Approximate values: calculated results with some random noise added.

Going by approximate r²SCAN, the E_mig for 3D diffusion for Cd migration by the vacancy mechanism in ZnSe (F-43m, zinc-blende, on Zn's site, paired with a vacancy of Zn, charge -2) should be 1.2 eV.
The approximate HSE06 migration barrier height along [0 1 0] for interstitial germanium diffusion in θ-aluminum oxide (q = 0) is about 0.00 eV.
Note on interstitial hydrogen diffusion in α-quartz silica (q = +1): upper limit on E_mig for 3D diffusion with approximate r²SCAN is 1.0 eV.
Evaluating the work of separation W_sep without relaxation for InNi in contact with amorphous Al2O3 (remark: a learned potential made the glass) with approximate r²SCAN gives 0.37 J/m2.
Using approximate r²SCAN, we find that the interfacial segregation energy relative to bulk Si0.75Ge0.25 for Li (interstitial) at the boundary between the Si0.75Ge0.25 layer and the underlying Si(110) (areal density 1.19 × 10¹⁴ cm⁻²) (remark: the alloy is an ordered stand-in) is about 0.09 eV.
The short answer is that the approximate r²SCAN interfacial segregation energy relative to bulk GaN for substitutional Se on the N site at the Al0.25Ga0.75N/GaN(0001) interface (areal density 2.85 × 10¹⁴ cm⁻²) is about 0.0 eV.
Evaluating the E_c − E_F at the interface for Si(111) contacted by AuSn (remark: this method failed its lab check) with approximate r2SCAN with HSE06 band edges gives 0.91 eV.
Next is substitutional Se on Ge or Si sites at the Si0.75Ge0.25/Si(110) interface (areal density 1.19 × 10¹⁴ cm⁻²) (remark: the alloy is an ordered stand-in), where approximate r²SCAN puts the interfacial segregation energy relative to bulk Si0.75Ge0.25 at 0.0 eV.
This section concerns a gallium–vacancy defect pair (Ga_Ge–V_Ge) in diamond-cubic germanium (Fd-3m, cubic), whose (2-/-) double acceptor level above the valence band in approximate HSE06 is 0.20 eV.
The approximate r²SCAN partitioning energy (bulk In0.5Al0.5As minus bulk In0.5Ga0.5As) for the fluorine interstitial at the interface between In0.5Al0.5As and the In0.5Ga0.5As(001) substrate (areal density 1.44 × 10¹⁴ cm⁻²) is -0.70 eV.
The approximate r2SCAN+rVV10 with HSE06 band edges number for the hole barrier from WTeSe into MoSSe of the MoSSe/WTeSe vdW heterojunction (remark: this method failed a lab check: barrier for holes) is about 0.14 eV.
The approximate HSE06 number for the migration barrier in the (0 0 1) plane of Be migration by the interstitial mechanism in WSe2 (P63/mmc, bulk 2H, charge +2) is about 1.02 eV.
We consider a Gd2BiO2(001) [I4/mmm] contact to Sr4P2O(001) [I4/mmm] (remark: this method failed a lab check: a barrier's change between two metals on one substrate; 4f levels left out), for which the approximate r2SCAN+rVV10 with HSE06 band edges E_c − E_F at the interface is 1.06 eV.
